ML ZrNCl in contact with Rh (111) by ML-r2SCAN+rVV10 → rigid work of separation 0.45 J/m²
ML PtTe₂ in contact with Os (101̄0) by ML-r2SCAN+rVV10 → rigid work of separation 2.29 J/m²
ML h-BN in contact with RuO₂ (110) by ML-r2SCAN+rVV10 → rigid work of separation 0.42 J/m²
ML PbI₂ in contact with TaN (100) by ML-r2SCAN+rVV10 → rigid work of separation 1.66 J/m²
ML ZrSe₂ in contact with Ni (111) by ML-r2SCAN+rVV10 → rigid work of separation 1.33 J/m²
ML ZrNCl in contact with NbC (100) by ML-r2SCAN+rVV10 → rigid work of separation 0.64 J/m²
ML arsenene in contact with Pb (110) by ML-r2SCAN+rVV10 → rigid work of separation 0.42 J/m²
monolayer MoTe2 on AuAl2(111) by ML-r2SCAN+rVV10 → rigid work of separation 0.63 J/m²
ML WSe₂ in contact with IrTe₂ by ML-r2SCAN+rVV10 → rigid work of separation 0.32 J/m²
ML MoSe₂ in contact with TiTe₂ by ML-r2SCAN+rVV10 → rigid work of separation 0.28 J/m²
monolayer α-In2Se3 (tetrahedral In down) on VSe2 by ML-r2SCAN+rVV10 → rigid work of separation 0.24 J/m²
ML MoSSe (S side down) in contact with TiC (100) by ML-r2SCAN+rVV10 → rigid work of separation 0.48 J/m²
ML PdSe₂ in contact with ZrN (100) by ML-r2SCAN+rVV10 → rigid work of separation 3.03 J/m²
ML GaS in contact with Td-WTe₂ by ML-r2SCAN+rVV10 → rigid work of separation 0.24 J/m²
ML WSi₂N₄ in contact with Pb (100) by ML-r2SCAN+rVV10 → rigid work of separation 0.28 J/m²
monolayer WS2 on Cr(110) by ML-r2SCAN+rVV10 → rigid work of separation 1.73 J/m²
monolayer WSSe (Se side down) on Ru(11-20) by ML-r2SCAN+rVV10 → rigid work of separation 1.43 J/m²
ML InSe in contact with Cd (101̄0) by ML-r2SCAN+rVV10 → rigid work of separation 0.34 J/m²
ML GeS in contact with HfTe₂ by ML-r2SCAN+rVV10 → rigid work of separation 0.27 J/m²
ML GaS in contact with NiTe₂ by ML-r2SCAN+rVV10 → rigid work of separation 0.24 J/m²
ML ZrS₂ in contact with In (001) by ML-r2SCAN+rVV10 → rigid work of separation 0.53 J/m²
ML h-BN in contact with NiSi₂ (110) by ML-r2SCAN+rVV10 → rigid work of separation 0.32 J/m²
monolayer HfSe2 on Pt(111) by ML-r2SCAN+rVV10 → rigid work of separation 1.07 J/m²
monolayer SnO on Al(100) by ML-r2SCAN+rVV10 → rigid work of separation 0.51 J/m²
ML SnS in contact with As (0001) by ML-r2SCAN+rVV10 → rigid work of separation 0.34 J/m²
monolayer HfS2 on CoSi2(111) by ML-r2SCAN+rVV10 → rigid work of separation 0.40 J/m²
monolayer Bi2Se3 on Td-MoTe2 by ML-r2SCAN+rVV10 → rigid work of separation 0.26 J/m²
ML Bi₂Te₃ in contact with Bi (011̄2) by ML-r2SCAN+rVV10 → rigid work of separation 0.35 J/m²
monolayer MoSSe (S side down) on Pb(100) by ML-r2SCAN+rVV10 → rigid work of separation 0.42 J/m²
ML Bi₂Se₃ in contact with Sn (101) by ML-r2SCAN+rVV10 → rigid work of separation 0.41 J/m²
ML PdS₂ in contact with VSe₂ by ML-r2SCAN+rVV10 → rigid work of separation 0.30 J/m²
ML SnS in contact with Ga (010) by ML-r2SCAN+rVV10 → rigid work of separation 0.96 J/m²